Machine-learning estimates, not calculations

Q: What does estimated HSE06 give for the Cd–H complex (Cd_Hf–Hᵢ) in polar orthorhombic hafnium oxide [No. 29]?
A: The binding energy Eb (> 0 is attractive) for Fermi level in the middle of the gap is 0.83 eV.